Machine-learning estimates for possibly hypothetical materials (not first-principles results):

When W2B on InP(001) is calculated with ML-r²SCAN with HSE06 band edges (remark: this method failed a lab check), the Ec − EF at the interface is 0.36 eV.

When Nb2AlC on GaN(000-1) is calculated with ML-r²SCAN with HSE06 band edges (remark: this method failed a lab check), the Ec − EF at the interface is 0.90 eV.

When the CdS(000-1)–Zr2Rh interface is calculated with ML-r²SCAN with HSE06 band edges (remark: this method failed a lab check), the Ec − EF at the interface is 0.20 eV.

We ran ML-r²SCAN with HSE06 band edges on the F-terminated diamond(110)–ErAs interface (remark: this method failed a lab check; 4f levels left out) and found that its Ec − EF at the interface is 0.92 eV.

When the InP(110)–TiS interface is calculated with ML-r²SCAN with HSE06 band edges (remark: this method failed a lab check), the Ec − EF at the interface is 0.30 eV.

We ran ML-r²SCAN with HSE06 band edges on the Ga2AsP(001)–ScAu interface (remark: this method failed a lab check) and found that its Ec − EF at the interface is 0.75 eV.

When the GaN(000-1)–Ta5B6 interface is calculated with ML-r²SCAN with HSE06 band edges (remark: this method failed a lab check), the Ec − EF at the interface is 0.57 eV.

We ran ML-r²SCAN with HSE06 band edges on the BeTe(001)–Hf2Cu interface (remark: this method failed a lab check) and found that its Ec − EF at the interface is 1.61 eV.

We ran ML-r²SCAN with HSE06 band edges on the CdSe(0001)–Ca2N interface (remark: this method failed a lab check) and found that its Ec − EF at the interface is -0.45 eV.

We ran ML-r²SCAN with HSE06 band edges on Fe on InAlP2(001) (remark: this method failed a lab check) and found that its Ec − EF at the interface is 1.08 eV.

When the Si(111)–RhGe interface, with Al segregation is calculated with ML-r²SCAN with HSE06 band edges (remark: this method failed a lab check), the Ec − EF at the interface is 0.62 eV.

When the Si(001)–TiAl2 interface, with C segregation is calculated with ML-r²SCAN with HSE06 band edges (remark: this method failed a lab check), the Ec − EF at the interface is 0.32 eV.

We ran ML-r²SCAN with HSE06 band edges on TiRu on GaN(0001) (remark: this method failed a lab check) and found that its Ec − EF at the interface is 0.49 eV.

When the Si(110)–YH2 interface is calculated with ML-r²SCAN with HSE06 band edges (remark: this method failed a lab check), the Ec − EF at the interface is 0.32 eV.

When the H-terminated diamond(110)–Sc2Sb interface is calculated with ML-r²SCAN with HSE06 band edges (remark: this method failed a lab check), the Ec − EF at the interface is 4.85 eV.

We ran ML-r²SCAN with HSE06 band edges on the SiGe(001)–HfSi2 interface (remark: this method failed a lab check) and found that its Ec − EF at the interface is 0.59 eV.

When the F-terminated diamond(110)–PtSn interface is calculated with ML-r²SCAN with HSE06 band edges (remark: this method failed a lab check), the Ec − EF at the interface is 0.85 eV.

When the AlN(000-1)–ScIn3 interface is calculated with ML-r²SCAN with HSE06 band edges (remark: this method failed a lab check), the Ec − EF at the interface is 1.95 eV.

We ran ML-r²SCAN with HSE06 band edges on the 4H-SiC(0001)–BeAu interface (remark: this method failed a lab check) and found that its Ec − EF at the interface is 1.59 eV.

We ran ML-r²SCAN with HSE06 band edges on the c-BN(110)–BaGe interface (remark: this method failed a lab check) and found that its Ec − EF at the interface is 1.51 eV.

We ran ML-r²SCAN with HSE06 band edges on HfGa2 on GaP(001) (remark: this method failed a lab check) and found that its Ec − EF at the interface is 1.01 eV.

When the H-terminated diamond(111)–Fe interface is calculated with ML-r²SCAN with HSE06 band edges (remark: this method failed a lab check), the Ec − EF at the interface is 4.73 eV.

We ran ML-r²SCAN with HSE06 band edges on the CdTe(001)–Nb3In interface (remark: this method failed a lab check) and found that its Ec − EF at the interface is 0.48 eV.

When FeB4 on CdS(0001) is calculated with ML-r²SCAN with HSE06 band edges (remark: this method failed a lab check), the Ec − EF at the interface is 0.04 eV.